Machine-learned estimates follow: all values approximate what the named method would give, and none is a calculation or measurement. Some random noise has been added.

For the Bi_Si substitutional defect placed at the Gd (hcp)-on-Si(001) interface (remark: an idealized interface), the solute segregation energy (energy with the dopant at its preferred interface site less that with it in the semiconductor) at the surrogate r2SCAN level of theory is -2.6 eV.
The predicted relaxed separation energy per unit area for an interface holding a sheet density of 7.1e14 F atoms per cm² between Al(111) and rock salt-type HfC(110) (remark: not checked against measurements), using surrogate r2SCAN, is 2.39 J/m2.
With surrogate r2SCAN, the relaxed work of separation (impurity left on the energetically preferred surface) for Pd(001) in contact with ζ-Fe2N-type W2C(111) across an interface containing O impurities at 5.1e14 cm⁻² (remark: not checked against measurements) is 1.7 J/m².
Method: surrogate HSE06; property: binding energy (neutral pair relative to its separate neutral parts, positive if bound); structure: an adsorbed Au atom next to an added W atom on top of the layer in monolayer WS2; value: 1.6 eV.
Turning to Cu(001) in contact with ZrC(110) (rock salt structure) across an interface containing 1.4e15 C atoms per square centimetre (remark: this method has passed no lab check, and failed one on pairs that react), the surrogate r2SCAN+rVV10 relaxed work of adhesion amounts to about 1.8 J/m².
This section concerns a single Fe interstitial at the SiGe(001) face beneath a layer of amorphous SrO (remark: an idealized interface; a learned potential made the glass), whose interfacial segregation energy in surrogate r2SCAN is -0.1 eV.
Applied to Ca(111) on Al-ended Ti2AlC(0001) (211 MAX structure) with 3/4 ML of H where the two meet (remark: not checked against measurements), surrogate r2SCAN gives the relaxed work of separation as about 1.3 J/m2.
The surrogate HSE06 data give the binding energy (drop in energy from two distant neutral defects to one neutral pair) for La occupying one In site and an empty As lattice site on neighbouring sites in InGaAs2 as about 1.2 eV.
Turning to Se at a site normally held by Si located at the Si(001)/TiAl3 boundary (remark: an idealized interface), the surrogate r2SCAN bulk-to-interface segregation energy amounts to -1.6 eV.
Question: For the Hf_i defect at the amorphous La2O3/Si(001) interface (remark: an idealized interface; a learned potential made the glass), what is the segregation energy per dopant atom in surrogate r2SCAN? Answer: -1.82 eV.
[surrogate r2SCAN] The relaxed film-substrate work of separation for Sb(0001) deposited over 5.5 atoms of F per square nanometre on CoSi2(111) (fluorite structure) (remark: not checked against measurements) is about 0.14 J/m2.
For interstitial Nb at the buried interface of amorphous Y2O3-covered Si(001) (remark: an idealized interface; a learned potential made the glass), the surrogate r2SCAN interfacial segregation energy is 0.1 eV.
System: interstitial Co adjacent to an extra Pt atom between lattice sites in SiGe, ordered as zinc blende (the real alloy is random); functional: surrogate HSE06; defect binding energy (pair and separate parts all uncharged, positive means bound): 0.7 eV.
Estimated pair dissociation energy (energy needed to split the neutral pair into isolated neutral defects) for the nearest-neighbour configuration of the Re-on-Si substitution and Fe occupying one Si site in SiGe, ordered as zinc blende (the real alloy is random) (surrogate HSE06): about 0.8 eV.
